Surrogate-model predictions

When P6/mmm YCu5(10-10) on C2/m MgV2O6(001) is calculated with surrogate r2SCAN+rVV10 (remark: this method failed a lab check: work of separation), the work of separation W_sep is 2.11 J m⁻². When TaN(10-10) [P-6m2] on a LiTl(100) substrate is calculated with surrogate r2SCAN+rVV10, the work of separation W_sep is 1.74 J m⁻². We ran surrogate r2SCAN+rVV10 on CoAl(110) on a monoclinic MoO2(010) substrate and found that its work of separation W_sep is 1.95 J m⁻². When Ti3AlC2(0001) on an InS(101) substrate is calculated with surrogate r2SCAN+rVV10 (remark: this method failed a lab check: work of separation), the work of separation W_sep is 3.49 J m⁻². We ran surrogate r2SCAN+rVV10 on Bi2Ir2O7(110) on a Ti3AlC(110) substrate and found that its work of separation W_sep is 5.87 J m⁻². When ScAl3(111) on a NiSi2(111) substrate is calculated with surrogate r2SCAN+rVV10, the work of separation W_sep is 2.13 J m⁻². When Pm-3m NiAl(110) on P63/mmc Hf(0001) is calculated with surrogate r2SCAN+rVV10, the work of separation W_sep is 3.93 J m⁻². We ran surrogate r2SCAN+rVV10 on YTaO4(010) on a NaErS2(0001) substrate and found that its work of separation W_sep is 0.37 J m⁻². When MgAu(111) on an AuSn(10-11) substrate is calculated with surrogate r2SCAN+rVV10, the work of separation W_sep is 1.85 J m⁻². When PdTe(10-10) on a PtGe2(010) substrate is calculated with surrogate r2SCAN+rVV10, the work of separation W_sep is 1.54 J m⁻². When Im-3m Na(100) on Pm-3m LaSn3(100) is calculated with surrogate r2SCAN+rVV10, the work of separation W_sep is 1 J m⁻². We ran surrogate r2SCAN+rVV10 on Fd-3m LaNi2(111) on I41md TaP(101) and found that its work of separation W_sep is 3.05 J m⁻².